Machine-learning estimates, not calculations

monoclinic HfO2, first-neighbour pair formed by the O vacancy and an interstitial N atom by surrogate HSE06 → pair binding energy for a Fermi level at the host's own trapped hole's level -0.52 eV